AlAsSb (Sb fraction 0.5)–In0.8125Al0.1875As0.75Sb0.25 heterointerface on a (001) InP substrate
functional: ML-HSE06 with spin–orbit coupling
remark: this method failed a lab check
Ev(AlAs0.5Sb0.5) - Ev(In0.8125Al0.1875As0.75Sb0.25): -0.4 eV

Zr2SnO6 (space group P4/ncc)
functional: ML-DFT-r2SCAN
compression modulus: 202 GPa

Pr12MgNi6(100) slab (space group Im-3)
functional: ML-RPBE
CO adsorption energy (RPBE): -2.1 eV

Co3NiRu4 (space group Pm)
functional: ML-DFT-r2SCAN
shear modulus: 119 GPa

KMoFeO5 (space group P21/c), (110) surface
functional: ML-r2SCAN+rVV10
surface energy σ: 0.5 J m-2

R-3m RbLaO2(10-14) on Pbca HfO2(010)
functional: ML-r2SCAN+rVV10
remark: this method failed a lab check
work of separation: 1.6 J m-2

Y2BiInO6 (space group R-3)
functional: ML-DFT-r2SCAN
ε_elec from r2SCAN: 4.7

NiRhSi (space group Pnma)
functional: ML-DFT-r2SCAN
compression modulus: 231 GPa

Ni(BF4)F (space group Fmm2)
functional: ML-DFT-r2SCAN
electron effective mass m*: 29 m₀

Zn7CoSe8 (space group F-43m), (100) surface, from the bulk band edges
functional: ML-DFT-HSE06
E_vac − E_VBM: 6.0 eV

Sr2PtGa (space group P2_1/m)
functional: ML-DFT-r2SCAN
E_f: -0.7 eV atom⁻¹

amorphous SiO2/HfO2 with an oxide layer of 75% Zr and 25% Sm
functional: ML-DFT-r2SCAN
remark: a learned potential made the glass; this method failed a lab check; the HfO2 is largely crystalline
threshold voltage shift ΔVth: -0.19 V

AlGaP (Al fraction 0.25)–AlGaP (Al fraction 0.3125) heterointerface on a (001) AlAs0.1875P0.8125 substrate
functional: ML-HSE06 with spin–orbit coupling
remark: this method failed a lab check
Ev(Al0.25Ga0.75P) - Ev(Al0.3125Ga0.6875P): 0.0 eV

BiGaS3 (space group Pcca), (121) surface
functional: ML-r2SCAN+rVV10
surface energy σ: 0.4 J m-2

Cs4La3BiS8 (space group R-3m), (01-12) surface
functional: ML-r2SCAN+rVV10
E_vac − E_VBM: 4.5 eV

La5Hg2Sb (space group I4/mcm)
functional: ML-DFT-r2SCAN
ħω_p: 1.8 eV

ZnPdPb2O6 (space group Cmmm), neutral O-site vacancy (V(O)), at the O-rich extreme
functional: ML-DFT-r2SCAN
energy of formation: 1.1 eV

LiYMgB2N4(100) slab (space group P2/m)
functional: ML-DFT-r2SCAN
surface energy σ: 0.9 J m-2

Sr2Cu3O5 (space group Cmmm)
functional: ML-PBEsol+U
low-frequency dielectric constant: 14

MgGa2P (space group P6_3/mmc), neutral P-site vacancy (V(P)), at the P-rich extreme
functional: ML-DFT-r2SCAN
energy of formation: 2.2 eV

SrCaNi(PO4)2 (space group P-1), (001) surface, from the bulk band edges
functional: ML-r2SCAN+U
E_vac − E_VBM: 5.8 eV

NaSrSnSe(210) slab (space group F-43m)
functional: ML-DFT-r2SCAN
E_vac − E_VBM: 3.2 eV

Rb2Ni3As2F18 (space group I-4c2), T/K = 300
functional: ML-r2SCAN+U
kL (no isotope scattering): 0.8 W/m·K

AgInSnSe4 (space group I-4)
functional: ML-DFT-HSE06
high-frequency relative permittivity: 7.0

Rb3ErAs2S8 (space group C2/c)
functional: ML-r2SCAN+rVV10
compression modulus: 21 GPa

LiCoGeSe4 (space group I-4), (100) surface
functional: ML-r2SCAN+rVV10
E_vac − E_VBM: 5.7 eV

SiO2(001) [P4_12_12]/CuInO2(01-12) [R-3m] heterojunction, lattice match 2
functional: ML-r2SCAN+rVV10 with HSE06 band edges
Ev(SiO2) - Ev(CuInO2): -3.0 eV

Pd (space group Fm-3m), dilute S solute
functional: ML-DFT-r2SCAN
enthalpy of solution from the pure element: 0.3 eV

keutschite (AgCu2AsS4), Si incorporated on the As sublattice (Si(As))
functional: ML-r2SCAN with HSE06 band edges
remark: further charges may be stable
transition level ε(0/-1) measured from the VBM: 0.0 eV

amorphous Al38.4Mg3.8O50.9N6.9
functional: ML-r2SCAN+rVV10
remark: a learned potential made the glass
gravimetric density: 3.1 g cm⁻³

CsIn7S9(010) slab (space group Pmmn)
functional: ML-r2SCAN+rVV10
E_vac − E_VBM: 4.7 eV

Mg2SiB2O7 (space group P-421m), (201) surface
functional: ML-DFT-r2SCAN
surface energy σ: 1.1 J m-2